Surrogate-model predictions

Compound  Space group  Case  Functional  Result
m-ZrO2  -  In_Zr-Cl_i complex  surrogate HSE06  charge-conserving binding energy for In_Zr(-1) + Cl_i(0) → In_Zr–Cl_i(-1) 0.38 eV
α-Al2O3  -  complex of Ag substituting for Al and substitutional Si on the Al sublattice  ML-predicted HSE06  equilibrium binding energy at mid-gap 1.13 eV
wurtzite AlN  -  nearest-neighbor pair of Y at an Al site and substitutional Mo on the Al sublattice  estimated HSE06  association energy for Mo_Al(+2) + Y_Al(0) → Mo_Al–Y_Al(+2) 0.12 eV
zinc-blende AlAs  -  Re atom occupying an Al site paired with Si in place of one Al atom  estimated HSE06  binding energy of the neutral pair 0.61 eV
HfZrO4  Pc  Na_Hf substitutional defect with a single C atom replacing Zr as its nearest neighbour, an ordered alloy  estimated HSE06  binding energy in the neutral charge state 1.75 eV
bixbyite In2O3  -  sulfur substituting for oxygen beside a molybdenum atom occupying an indium site  ML-HSE06  binding energy with the Fermi level at mid-gap -0.42 eV
rock-salt MgO  -  F on O's site next to interstitial Co  ML-predicted HSE06  fixed-charge binding energy for F_O(+1) + Co_i(0) → F_O–Co_i(+1) 0.29 eV
wurtzite GaN  -  Si substituting for N next to a Mn interstitial  ML-HSE06  Fermi-level-dependent binding energy at mid-gap 2 eV
h-BN  P63/mmc  one Zr atom in place of a host B atom directly beside Sb substituting for B  ML-predicted HSE06  fixed-charge binding energy (q = -2) 0.94 eV
beta-Ga2O3  -  Ca on Ga's site next to Cu on Ga's site  ML-HSE06  neutral binding energy 0.66 eV
HfSiO4  I41/amd  complex of Al substituting for Si and a single Te atom replacing O at nearest-neighbour separation  estimated HSE06  complex binding energy with E_F at the valence band's top 3.09 eV
rutile GeO2  P42/mnm  N substituting for O paired with an extra Ni atom between lattice sites at nearest-neighbour distance  ML-predicted HSE06  energy gain upon N_O(0) + Ni_i(+1) → N_O–Ni_i(+1) 1.23 eV
SiGe, ordered as zinc blende (the real alloy is random)  -  Al on Si's site next to As on Si's site  ML-predicted HSE06  binding energy (positive if they attract) (Fermi level at the valence band's top) 0.3 eV
InGaZnO4  P2/m  V_O defect as a nearest neighbour of the Y_Ga substitutional defect, an ordered alloy  surrogate HSE06  complex binding energy, Y_Ga(0) + v_O(+2) → Y_Ga–v_O(+2) 0.17 eV
β-Si3N4  -  Y_Si-Zn_Si complex  ML-predicted HSE06  binding energy (positive if they attract) (Y_Si(0) + Zn_Si(0) → Y_Si–Zn_Si(0)) 0.93 eV
zinc-blende ZnS  -  Li in place of one Zn atom paired with Na substituting for Zn  ML-predicted HSE06  binding energy of the pair in charge state -2 -0.46 eV
silicon  -  1NN complex of the B_Si substitutional defect with As occupying one Si site  ML-HSE06  fixed-charge binding energy for As_Si(+1) + B_Si(-1) → As_Si–B_Si(0) 0.37 eV
4H-SiC  P63mc  Ge substituting for C directly beside a single Na atom replacing Si  ML-HSE06  binding energy (attraction positive) for Ge_C(0) + Na_Si(-3) → Ge_C–Na_Si(-3) -0.11 eV
diamond-cubic Ge  -  Cl_i-Cr_i complex  estimated HSE06  energy gain upon Cl_i(0) + Cr_i(+1) → Cl_i–Cr_i(+1) 0.89 eV
cubic Y2O3  Ia-3  extra, interstitial Cu atom paired with an extra, interstitial Li atom  ML-estimated HSE06  binding energy of the +3 complex -0.43 eV
zinc-blende InP  -  complex of Ni substituting for In and one La atom in place of a host In atom at nearest-neighbour separation  ML-predicted HSE06  Fermi-level-dependent binding energy at the valence band's top 0.18 eV
wurtzite BeO  P63mc  one Re atom in place of a host Be atom adjacent to an empty Be lattice site  surrogate HSE06  complex binding energy for total charge +1 3.32 eV
monoclinic HfO2  -  Te on O's site next to interstitial H  ML-HSE06  binding energy (positive if they attract) (Te_O(0) + H_i(-1) → Te_O–H_i(-1)) 0.54 eV
sinoite (Si2N2O)  -  vacancy of N next to interstitial Cl  ML-estimated HSE06  binding energy when E_F lies at mid-gap 3.41 eV
diamond  -  1NN complex of the S-on-C substitution with the Sb-on-C substitution  ML-estimated HSE06  Fermi-level-dependent binding energy at the valence band's top -3.34 eV
α-quartz SiO2  P3221  1NN complex of Zn on the Si sublattice with substitutional B on the Si site  ML-estimated HSE06  binding energy of the pair in charge state -1 1.42 eV
zinc-blende GaAs  F-43m  single Mg atom replacing Ga immediately neighbouring the Hf-on-Ga substitution  ML-estimated HSE06  neutral complex dissociation energy 1.66 eV
zinc-blende CdTe  -  Cl on Te's site next to F on Te's site  ML-predicted HSE06  pair binding energy for a Fermi level at the valence band's top 0.1 eV
fluorite CaF2  -  N-on-F substitution with Si occupying one F site as its nearest neighbour  surrogate HSE06  binding energy (positive if they attract) (N_F(-1) + Si_F(+2) → N_F–Si_F(+1)) 5.32 eV
CuAu-type InGaAs2  -  Mg on Ga's site next to a vacancy of As, an ordered alloy  surrogate HSE06  binding energy (attraction positive) for Mg_Ga(-1) + v_As(+1) → Mg_Ga–v_As(0) 0.73 eV
rhombohedral LaAlO3  R-3c  substitutional Se on the O sublattice next to a Co atom at an interstitial site  ML-predicted HSE06  pair binding energy (Se_O(0) + Co_i(-1) → Se_O–Co_i(-1)) 0.51 eV
zinc-blende ZnSe  F-43m  Zr atom occupying a Zn site paired with Zr at a Zn site  ML-estimated HSE06  binding energy of the +2 complex 0.42 eV